Estimates, from a fitted model

ML-estimated rigidity modulus [GPa]:
Tb6CaSO13: 61
Nd2SrGa2O7: 80
TaCrSe4: 27
SnCd2: 16
BCo3F9: 27
Ti3Al1.1C1.65Ge0.15: 120
K0.98Rb0.02F: 16
Ru3Eu2: 39